Crystal; Method; Remark; Band offset VBM(film) − VBM(substrate) [eV]
trigonal Mg3Nb6O11(11-20) deposited on cubic GaN(110); ML-r2SCAN+rVV10 with HSE06 band edges; -; 1.90
R3m BaTiO3(11-20) on Fddd Sc2Se3(001); ML-r2SCAN+rVV10 with HSE06 band edges; -; -2.49
cubic PbSe(110) deposited on tetragonal KrF2(112); ML-r2SCAN+rVV10 with HSE06 band edges; -; 3.21
rhombohedral CaSnO3(01-12) deposited on tetragonal InGaAs2(001) [zincblende (100)]; ML-r2SCAN+rVV10 with HSE06 band edges; -; -3.33
hexagonal MnTe(10-10) deposited on monoclinic BiVO4(110), coincidence cell 3; ML-r2SCAN+rVV10 with HSE06 band edges; -; 2.00
cubic Ge(100) deposited on BaCaTi2S6(110) [I4mm] [perovskite (100)]; ML-r2SCAN+rVV10 with HSE06 band edges; -; 1.31
cubic PbTe(110) deposited on cubic BAs(111)B; ML-r2SCAN+rVV10 with HSE06 band edges; -; -0.41
cubic CeO2(111) deposited on cubic RuTe2(100); ML-r2SCAN+rVV10 with HSE06 band edges; -; -1.63
trigonal Ho2O2Se(0001) deposited on cubic Ge(110); ML-r2SCAN+rVV10 with HSE06 band edges; 4f levels left out; -1.38
F-43m BP(100) on Pm-3m TlBr(110); ML-r2SCAN+rVV10 with HSE06 band edges; -; 0.75
cubic NaF(100) deposited on orthorhombic BiInO3(010); ML-r2SCAN+rVV10 with HSE06 band edges; -; -2.83
P42/mbc PdSe(001) on Pca21 ZrO2(100); ML-r2SCAN+rVV10 with HSE06 band edges; -; 2.89
P63/mmc MoTe2(0001) on P63mc AlN(10-10); ML-r2SCAN+rVV10 with HSE06 band edges; -; 1.50
monoclinic La2Si2O7(011) deposited on cubic KF(100); ML-r2SCAN+rVV10 with HSE06 band edges; -; 2.35
Pbcn BiVO4(010) on P42/mnm SnO2(101); ML-r2SCAN+rVV10 with HSE06 band edges; -; 0.25
tetragonal CdGeAs2(100) deposited on trigonal Si3N4(10-10), coincidence cell 2; ML-r2SCAN+rVV10 with HSE06 band edges; -; 1.73
cubic ScPtSb(110) deposited on cubic YN(100); ML-r2SCAN+rVV10 with HSE06 band edges; -; 1.23
tetragonal InGaAs2(100) [zincblende (110)] deposited on orthorhombic SrV2O6(100); ML-r2SCAN+rVV10 with HSE06 band edges; -; 3.88
cubic FeS2(100) deposited on cubic MgAl2O4(111); ML-r2SCAN+rVV10 with HSE06 band edges; -; 0.44
Pnma Ca2Sn(001) on Fd-3m Si(111); ML-r2SCAN+rVV10 with HSE06 band edges; -; 0.71
cubic Bi4Si3O12(100) deposited on orthorhombic CaH2(100); ML-r2SCAN+rVV10 with HSE06 band edges; -; -1.27
orthorhombic KCuO2(110) deposited on rhombohedral GaF3(01-12); ML-r2SCAN+rVV10 with HSE06 band edges; -; 6.10
cubic Cs2SnCl6(100) deposited on tetragonal BaTe3(001); ML-r2SCAN+rVV10 with HSE06 band edges; -; -0.85
cubic BaO(100) deposited on cubic PbTe(100); ML-r2SCAN+rVV10 with HSE06 band edges; -; -1.16
Fd-3m Mg2GeO4(110) on P63/mmc CaIn2P2(10-10); ML-r2SCAN+rVV10 with HSE06 band edges; -; -4.41
cubic Pr2O3(100) deposited on orthorhombic CoAsS(010); ML-r2SCAN+rVV10 with HSE06 band edges; 4f levels left out; -1.02
tetragonal Cu2CdSiTe4(103) deposited on hexagonal LaSeF(10-10); ML-r2SCAN+rVV10 with HSE06 band edges; -; 0.98
tetragonal AlInP2(100) [zincblende (110)] deposited on orthorhombic InGaN2(010) [wurtzite (10-10)]; ML-r2SCAN+rVV10 with HSE06 band edges; -; 0.72
R-3m KTbS2(0001) on F-43m ZnTe(110); ML-r2SCAN+rVV10 with HSE06 band edges; 4f levels left out; 1.68
hexagonal CdSe(0001)A deposited on orthorhombic SrCaSi(100); ML-r2SCAN+rVV10 with HSE06 band edges; -; -1.33
orthorhombic SrTa2O6(100) deposited on orthorhombic YScO3(001); ML-r2SCAN+rVV10 with HSE06 band edges; -; -1.08
GaSe(0001) [P63/mmc] deposited on cubic BaSnO3(100); ML-r2SCAN+rVV10 with HSE06 band edges; -; 1.07